Machine-learning estimates, not calculations

{"compound": "CuAu3(100) (Pm-3m)/NdHg(111) (Pm-3m) stack", "method": "surrogate r2SCAN+rVV10", "work of separation [J/m²]": 2.5}
{"compound": "Ti3InN(100) (Pm-3m)/Li2CeP2(10-11) (P-3m1) stack", "method": "surrogate r2SCAN+rVV10", "remark": "this method failed a lab check: work of separation", "work of separation [J/m²]": 1.95}
{"compound": "GdNbO4(010) (C2/c)/CdSe(11-20) (P63mc) stack", "method": "surrogate r2SCAN+rVV10", "work of separation [J/m²]": 0.54}
{"compound": "TiGa3(101) (I4/mmm)/PrNbO4(22-1) (C2/c) stack", "method": "surrogate r2SCAN+rVV10", "remark": "this method failed a lab check: work of separation", "work of separation [J/m²]": 1.31}
{"compound": "CaSO4(100) (Cmcm)/HfO2(101) (P42/nmc) stack", "method": "surrogate r2SCAN+rVV10", "work of separation [J/m²]": 1.1}
{"compound": "SiGe(110) (F-43m)/PtO2(010) (Pnnm) stack", "method": "surrogate r2SCAN+rVV10", "work of separation [J/m²]": 3.33}
{"compound": "Ba4Sb2O(001) (I4/mmm)/TcP3(100) (Pnma) stack", "method": "surrogate r2SCAN+rVV10", "work of separation [J/m²]": 0.74}
{"compound": "C2/c Cu6Sn5(100) on P63/mmc Cd(10-11)", "method": "surrogate r2SCAN+rVV10", "work of separation [J/m²]": 1.53}
{"compound": "Fd-3m ZrMo2(110) on Pnma SrRuO3(010)", "method": "surrogate r2SCAN+rVV10", "work of separation [J/m²]": 4.94}
{"compound": "I4/mmm MoSi2(101) on Cmcm Zr3AlN(010)", "method": "surrogate r2SCAN+rVV10", "work of separation [J/m²]": 4.25}
{"compound": "P63/mmc Hf2S(10-12) on Fm-3m HfC(100)", "method": "surrogate r2SCAN+rVV10", "work of separation [J/m²]": 3.21}
{"compound": "Sr(111)/CrB-type TaB(111)", "method": "surrogate r2SCAN+rVV10", "remark": "this method has passed no lab check, and failed one on pairs that react", "work of separation [J/m²]": 2.07}
{"compound": "R-3m SrNiF6(11-20) on P63/mmc SrCuAs(10-12)", "method": "surrogate r2SCAN+rVV10", "work of separation [J/m²]": 2.75}
{"compound": "Al(111) (Fm-3m)/LaZn5(11-21) (P6/mmm) stack", "method": "surrogate r2SCAN+rVV10", "work of separation [J/m²]": 2.01}
{"compound": "Po(100) (Pm-3m)/YbPd(110) (Pm-3m) stack", "method": "surrogate r2SCAN+rVV10", "work of separation [J/m²]": 1.81}
{"compound": "Ni(001)/orthorhombic perovskite-type LaScO3(010)", "method": "surrogate r2SCAN+rVV10", "remark": "this method failed a lab check: a work of adhesion's change between two substrates", "work of separation [J/m²]": 1.69}
{"compound": "InS(100) (Pnnm)/SnO2(100) (P42/mnm) stack", "method": "surrogate r2SCAN+rVV10", "work of separation [J/m²]": 0.39}
{"compound": "BeF2(10-11) (P3121)/TlCl(110) (Pm-3m) stack", "method": "surrogate r2SCAN+rVV10", "work of separation [J/m²]": 0.58}
{"compound": "CrO2(100) (P42/mnm)/Ti8C5(01-12) (R-3m) stack", "method": "surrogate r2SCAN+rVV10", "work of separation [J/m²]": 3.91}
{"compound": "Pnma Ca3SiO(100) on Pbcn AlTaO4(010)", "method": "surrogate r2SCAN+rVV10", "work of separation [J/m²]": 1.18}
{"compound": "Im-3m W(100) on P63/mmc Tc(0001)", "method": "surrogate r2SCAN+rVV10", "work of separation [J/m²]": 5.65}
{"compound": "Mo2B(001) (I4/mcm)/YRh2(100) (Fd-3m) stack", "method": "surrogate r2SCAN+rVV10", "work of separation [J/m²]": 4.61}
{"compound": "Fm-3m Ac(100) on R-3m CdCN2(01-12)", "method": "surrogate r2SCAN+rVV10", "remark": "this method failed a lab check: work of separation", "work of separation [J/m²]": 1.32}
{"compound": "HoRh(110) (Pm-3m)/Ta2O5(110) (C2/c) stack", "method": "surrogate r2SCAN+rVV10", "remark": "this method failed a lab check: work of separation", "work of separation [J/m²]": 2.17}